Surrogate-model predictions for possibly hypothetical materials (not calculations):

[ML-r²SCAN+U] orthorhombic La1 Mn2 O5 (Pbam, #55): distance to the next valence band of its spin = 0.002 eV
[ML-r2SCAN] Sr3Hf2Al4Ge10N5 (I-4m2): sunlight absorbed by an opaque piece = 54.7 %
[ML-r2SCAN] tetragonal Al2 P1 Ti9 (P4/mmm, #123): width of hyperbolic range = 0.000 eV
[ML-r²SCAN+rVV10] La4BiTe2S (I-4): highest plasma frequency = 2.51 eV
[ML-r²SCAN+rVV10] Ba10AsPt2Rh2 (P-3m1): plasmonic quality −ε1/ε2 at 633 nm = 0.00
[ML-r2SCAN] triclinic Ba6 Nd1 O12 Rh2 Sm1 (P-1, #2): mean longitudinal polar phonon = 44.8 meV
[ML-r²SCAN+rVV10 with HSE06 band edges] Pt2B(0001) (P6_3/mmc) on a ZrSe2(0001) (P-3m1) substrate (remark: this method failed a lab check): hole barrier = 0.65 eV
[ML-r2SCAN] rhombohedral Ca7 La6 (R-3m, #166): highest plasma frequency = 1.57 eV
[ML-r2SCAN] tetragonal Ag1 Ca3 Mg2 (P4/mmm, #123): least unscreened plasma energy over polarisations = 5.30 eV
[ML-HSE06 + spin-orbit coupling] GaP0.5As0.5–Al0.0625Ga0.9375P0.875Sb0.125 heterointerface, strained to GaAs (001): estimated first layer's gap = 1.71 eV
[ML-r²SCAN+rVV10] monoclinic Bi2 O1 Se2 (C2/m, #12), at a temperature of 300 K: lattice thermal conductivity in 100 nm grains = 1.38 W/(m K)
[ML-r²SCAN+rVV10] RhRu2Te3 (P-3m1): unscreened plasma energy of free electrons = 3.70 eV